Machine-learning estimates, not calculations

- Cmce CoGe2(110) on R-3m LaCuO2(01-12): ML-predicted r2SCAN+rVV10 (remark: this method failed a lab check: work of separation) work of separation 1.4 J/m²
- orthorhombic YGe3(001)/orthorhombic BaNb2O6(010) interface: ML-predicted r2SCAN+rVV10 (remark: this method failed a lab check: work of separation) work of separation 0.9 J/m²
- rhombohedral MoS2(0001)/trigonal CaMg2N2(0001) interface: ML-predicted r2SCAN+rVV10 work of separation 0.6 J/m²
- Fd-3m TiW(100) [bcc (100)] on R-3m B(01-12): ML-predicted r2SCAN+rVV10 (remark: this method failed a lab check: work of separation) work of separation 4.8 J/m²
- tetragonal SnO2(110)/scheelite-type HfGeO4(112) interface: ML-predicted r2SCAN+rVV10 work of separation 1.9 J/m²
- hexagonal Ho(10-10)/tetragonal TiGa3(112) interface: ML-predicted r2SCAN+rVV10 work of separation 2.7 J/m²
- δ-NbN(100)/tetragonal Ta4N5(001) interface: ML-predicted r2SCAN+rVV10 work of separation 4 J/m²
- fcc Th(100)/B2 VTc(110) interface: ML-predicted r2SCAN+rVV10 work of separation 3.6 J/m²
- Pmc21 InGaN2(010) [wurtzite (10-10)] on I4/mmm CaO2(001): ML-predicted r2SCAN+rVV10 work of separation 1 J/m²
- cubic LaSe(100)/hexagonal CrSi2(10-10) interface: ML-predicted r2SCAN+rVV10 (remark: this method failed a lab check: work of separation) work of separation 2.3 J/m²
- hexagonal BeO(11-20)/cubic YNiBi(110) interface: ML-predicted r2SCAN+rVV10 work of separation 0.7 J/m²
- β-YSF(0001)/tetragonal BaS3(100) interface: ML-predicted r2SCAN+rVV10 work of separation 1.3 J/m²